Estimated by a model fitted to DFT

[ML-HSE06] 2H-WSe2, As on W's site next to Si on Se's site: binding energy (positive if they attract) (between neutral defects) = 0.69 eV
[surrogate HSE06] wurtzite ZnO, Sc-on-Zn substitution and the Ti_Zn substitutional defect side by side: binding energy (positive if they attract) (between neutral defects) = -0.42 eV
[ML-HSE06] 4H-SiC (P63mc), S_C-S_C pair: association energy for S_C(+2) + S_C(+2) → S_C–S_C(+4) = -1.84 eV
[ML-estimated HSE06] bulk 2H-WS2, Mn at a W site next to a H atom at an interstitial site: complex binding energy, Mn_W(-1) + H_i(+1) → Mn_W–H_i(0) = 1.17 eV